Estimates, from a fitted model

Columns: ML-estimated band gap [eV]; ML-estimated bulk modulus B [GPa]; ML-estimated atomic volume [Å³]; ML-estimated Debye θ [K]; ML-estimated melting point [kelvins]
InAgSe1.93S0.07, 1.30 44.7 27.1 169 1100
Rb4GeSe4, 2.39 16.0 35.5 144 950
LaLiGeSb2S7, 2.04 36.2 23.5 248 1000
NbZrHoO6, 4.17 160 12.24 469 2200
Ba0.6Sr0.4O (Fm-3m), 4.57 80 19.45 323 2200
KFeP, 0.59 34.5 21.9 296 1200
Mg0.75Zn0.25SiAs2, 1.88 68 22.7 321 1300
LiSbSeS, 1.04 31.4 22.3 221 900
BaMnGe4O10, 3.39 86 14.49 354 1500
GeSeS, 2.55 17.9 26.3 194 910
GaKS2O6, 5.63 31.9 14.43 338 860
TmLa5O9, 5.28 126 17.23 365 2500
MoNa3Se4Cl, 2.26 19.0 26.7 174 840
La2CaLi4C3O9, 5.07 72 11.85 443 1300
Al0.21Ga0.79As, 1.69 75 22.6 347 1500
CsMn0.15Cd0.85Cl3, 4.22 29.6 29.0 197 810